## Rb2CdSiTe3S (space group Cm, monoclinic), neodymium substitutional on cadmium (NdCd)
ML-HSE06 results
remark: further charges may be stable; 4f levels left out
transition level ε(1+/0) measured from the VBM: 1.86 eV

## SnSiO4 (space group Cmmm), interstitial Si
ML-r2SCAN with HSE06 band edges results
remark: further charges may be stable
transition level ε(1+/0) measured from the VBM: 3.69 eV

## AgInS2 (space group I-42d), S on In's site
ML-HSE06 results
remark: further charges may be stable
transition level ε(1+/0) measured from the VBM: 0.40 eV

## ordered inverse spinel Zn2TiO4, selenium substitutional on zinc (SeZn)
ML-r2SCAN with HSE06 band edges results
remark: further charges may be stable
transition level ε(1+/0) measured from the VBM: 2.53 eV

## magnesium cadmium telluride MgCd2Te3 (space group Cc, monoclinic), aluminum substitutional on magnesium (AlMg)
ML-HSE06 results
remark: further charges may be stable
transition level ε(1+/0) measured from the VBM: 2.15 eV

## zinc tin arsenide ZnSnAs2 (space group I-42d, tetragonal), arsenic monovacancy (VAs)
ML-r2SCAN+rVV10 with HSE06 band edges results
remark: further charges may be stable
transition level ε(1+/0) measured from the VBM: 0.30 eV

## strontium gallium phosphide Sr3Ga2P4 (space group Pnnm, orthorhombic), antisite gallium on the phosphorus sublattice (GaP)
ML-HSE06 results
remark: further charges may be stable
transition level ε(1+/0) measured from the VBM: 0.27 eV

## mercury cadmium sulfide HgCd3S4 (space group R3m, rhombohedral), praseodymium substitutional on mercury (PrHg)
ML-HSE06 results
remark: further charges may be stable; 4f levels left out
transition level ε(1+/0) measured from the VBM: 1.49 eV